Calculated results with some random noise added

Al2O3 (R-3c), O-site Cl with an adjacent O vacancy carrying total charge +1, corundum by approximate HSE06 (remark: At the highest saddle the closed shell isn't the lowest electronic state) => long-range migration barrier (within the (0 0 1) plane) 5 eV
tetragonal rutile SnO2, substitutional Zn on the Sn site and Nb substituting for Sn side by side by approximate HSE06 => binding energy of the +1 complex 0.35 eV
wurtzite AlN (P63mc), Li replacing an Al atom by approximate HSE06 => energy of the -1/-2 transition above the valence band top 1.93 eV
monoclinic ZrO2, La on Zr's site next to Y on Zr's site by approximate HSE06 => transition level below conduction band (0/-2) 3.86 eV
wurtzite ZnO, F on O's site next to Sn on Zn's site by approximate HSE06 => binding energy of the pair in charge state +1 0.57 eV
β-Ga2O3, Ca on Ga's site next to Zn on Ga's site by approximate HSE06 => E(-1/-2) − E_VBM 1.53 eV
orthorhombic Si2N2O, missing N atom by approximate HSE06 (remark: v_N(+3) can rearrange into a lower defect; v_N can rearrange into a lower defect) => energy of the +3/+1 transition below the conduction band bottom 6.22 eV
silicon, interstitial C and a single P atom replacing Si on neighbouring sites by approximate HSE06 => transition level above valence band (0/-1) 1.11 eV
BN, Sb on interstitial sites in the -1 charge state, hexagonal by approximate HSE06 (remark: The lowest form's or the saddle's largest moves, in the smaller cell and then in HSE06, add up to over 0.8 Å, so HSE06's value is less sure) => diffusion barrier (within the (0 0 1) plane) 0.22 eV
monoclinic HfO2, La_Hf-Nb_Hf pair by approximate HSE06 => association energy for La_Hf(-1) + Nb_Hf(0) → La_Hf–Nb_Hf(-1) 0.39 eV
LiTaO3, mobile interstitial W in charge state +6, rhombohedral by approximate HSE06 (remark: In r2SCAN a form with the displaced host atom further from the guest, or the host further rearranged, lies up to 0.2 eV below the lowest compact form; In r2SCAN the search met a form with two or more host atoms on other elements' sites, 3.4 eV under the path's top; The lowest form's or the saddle's largest moves, in the smaller cell and then in HSE06, add up to over 0.8 Å, so HSE06's value is less sure) => migration barrier (in all three dimensions) 4.15 eV
BeO (P63mc), S migration by the vacancy mechanism, wurtzite, on O's site, paired with a vacancy of O, charge +2 by approximate HSE06 => migration enthalpy (within the (0 0 1) plane) 2.3 eV
crystalline InGaZnO4, with Ga and Zn ordered in rows, Li_Zn-V_In pair by approximate HSE06 (remark: Li_Zn–v_In(0) can rearrange into a lower defect; the host may rearrange around Li_Zn–v_In(0); Li_Zn–v_In can rearrange into a lower defect; the host may rearrange around v_In(0)) => binding energy, neutral complex from neutral partners 1.09 eV
2H-MoS2 (P63/mmc), N_S substitutional defect immediately neighbouring C occupying one S site by approximate HSE06 (remark: C_S–N_S(-3) has its parts in two layers; at or just beyond a band edge in HSE06) => transition level above valence band (-1/-3) 1.78 eV
germanium, complex of a N_Ge substitution and an O atom at an interstitial site by approximate HSE06 => binding energy associated with N_Ge(-1) + O_i(0) → N_Ge–O_i(-1) 0.96 eV
bixbyite Sc2O3, O vacancy paired with N occupying one O site at nearest-neighbour distance by approximate HSE06 => thermodynamic charge transition level (0/-1) from the valence band 4.22 eV